{"compound": "K4(H2P2O7)2·H2O", "space_group": "C2/c", "system": "point defect F_O, growth conditions giving the lowest defect formation energy", "method": "ML-r2SCAN with HSE06 band edges", "remark": "further charges may be stable", "formation energy (E_F = E_g/2) [eV]": 1.05}
{"compound": "Sm-Au-Sn compound Sm2Au5Sn2", "space_group": "R-3m", "system": "(11-20) facet", "method": "ML-r²SCAN", "vacuum work function [eV]": 4.20}
{"compound": "Rb7SI3O3", "space_group": "Fddd", "method": "ML-HSE06", "predicted band-gap energy [eV]": 2.99}
{"compound": "amorphous As30Te70", "method": "an ML model of a learned potential", "mass density [g/cm^3]": 5.57}